Machine-learning estimates, not calculations

estimated HSE06 run on monoclinic HfO2, complex of tin in place of one hafnium atom and an extra, interstitial hydrogen atom (remark: shallow levels aren't counted) finished: transition level for -1/-3 relative to the VBM = 4.81 eV
ML-predicted HSE06 run on monoclinic ZrO2 (space group P21/c), vacancy on the zirconium site beside nitrogen on the oxygen site (remark: shallow levels aren't counted) finished: -3/-5 level relative to the VBM = 3.14 eV
surrogate HSE06 run on α-Al2O3, Fe_Al-Ge_Al pair (remark: shallow levels aren't counted) finished: +2/+1 level relative to the VBM = 0.65 eV
ML-HSE06 run on β-Ga2O3, nearest-neighbour pair of a single Ca atom replacing Ga and interstitial Fe (remark: shallow levels aren't counted) finished: +2/+1 level, VBM-referenced = 0.24 eV
surrogate HSE06 run on alpha-GaN, one La atom in place of a host Ga atom next to the Na_Ga substitutional defect (remark: shallow levels aren't counted) finished: thermodynamic +1/0 level above the valence band = 0.5 eV